According to an ML model of an optimally tuned hybrid with spin-orbit coupling, PaLa3Rb3S8 in No. 166 has an estimated band gap of 2.53 eV.

According to ML-r2SCAN+rVV10, amorphous Ti85Zr8Si7 oxynitride with 35% N (remark: a learned potential made the glass) has an E_form of -2.62 eV/atom.

According to ML-r2SCAN with HSE06's shift, amorphous Al72Hf17Si11 oxide (remark: a learned potential made the glass; this method failed a lab check) has an estimated optical band gap (Tauc) of 6.02 eV.

At the ML-DFT-r2SCAN level, Ga7Mg2La3 in No. 166 shows a K0 of 65 GPa.